ML-r2SCAN meta-GGA predicts that BaAlH5 [Pna21] has an electron mass (along c) of 0.87 m_e.
ML-r2SCAN+U gives Sr₂CoTeO₆ (111) [Fm3̄m, No. 225] a predicted gap at face of 2.14 eV.
ML-r2SCAN+rVV10 gives NiTeF₂ [P2/c, No. 13] a volume of 16.8 Å³/atom.
ML-r2SCAN meta-GGA gives Zr₉Si₇Tc₂Ni₂Pd₆ [I4/mmm, No. 139] a rms Fermi velocity of 2.63 ×10⁵ m/s.
ML-r2SCAN meta-GGA gives KEu₂F₈ [C2/m, No. 12] a states at the Fermi level of 0.85 per eV per atom.
ML-r2SCAN meta-GGA gives KY₂AlO₅ [Cm, No. 8] an electron polaron mass of 1.13 m_e.
ML-r2SCAN meta-GGA predicts that Sr3YRhO6 [R-3c] has a predicted gap slope with log volume of -1.63 eV.
ML-r2SCAN+rVV10 gives (SiO₂)₀.₈₁₇(B₂O₃)₀.₀₈₃(In₂O₃)₀.₀₅₃(P₂O₅)₀.₀₄₇ glass (remark: a learned potential made the glass) a mean bond length of 1.644 Å.
ML-r2SCAN meta-GGA predicts that LaZr₂Zn₃ [P4/mmm, No. 123] has a resistivity times mean free path along worst axis of 44.7 ×10⁻¹⁶ Ω m².
ML-r2SCAN meta-GGA predicts that K₃Na₃InBSe₆ [C2, No. 5] has a mean phonon frequency of 154 cm-1.
ML-r2SCAN with HSE06 band edges gives a C_P center in CdP₂ [P4₃2₁2, No. 96] (in the growth that favours it most) (remark: further charges may be stable) a formation energy with Fermi level at valence band top (charge 0) of 2.64 eV.
ML-r2SCAN meta-GGA gives Sr4Ga8PdPt2Au [Amm2] a width of hyperbolic range of 0.000 eV.